Estimates for ideal, clean interfaces

Calculations on α-MoGe2 (100) with a hexagonal Ti5Si3 (10-10) overlayer with surrogate r²SCAN+rVV10 yield a work of separation of 3.81 J/m².